Estimates, from a fitted model

For each compound: ML-estimated volume per atom V₀ [Å³]; ML-estimated bulk modulus [GPa]
Lu5Ga3, 24 70
AgH3F4, 10.9 24.8
Pr3SiSe2Sb1.2N1.8, 23 68
VTlC3, 13.5 98
K2Li2B2O5, 12.1 46.3
H8WI3Cl3O3, 18.1 11.4
Ca3Ti3Fe2O12 (space group Ia-3d, cubic), 11.6 156
Rb3AsN3O9F3, 16.1 17.2
Yb4Pd7As6 (space group Im-3m), 17.5 109
Nd2AuB2O, 16.2 119
NaSbC2N2 (space group C2/c, monoclinic), 19.1 16.9
Fe2H12Ge3Br2O7, 12.2 26.8
Cd2In2La2O11Tb2, 14.3 140
HfAg4S4, 21 47.9
trifluoromethyl iodide, 21 7.8
AlH9C3, 10.1 8.4
Na2MnH4, 12.2 27.2
BrCl6O15, 16.2 12.6
EuPt0.2Pd0.8Sn, 23 73
Gd5Al3, 26 54
Ti2Cu9Fe6O22, 10.8 158
LiCuC2, 14.8 39.7
Sn3S4Cl, 24 31.3
Dy3AlS6 (space group Cmc2_1, orthorhombic), 22 77